## LaNi2SnSb (space group P4/nmm, No. 129)
ML-r2SCAN meta-GGA results
volume-normalised absorption cross-section of a small spherical particle in water over 700–1350 nm: 8.04 μm²/μm³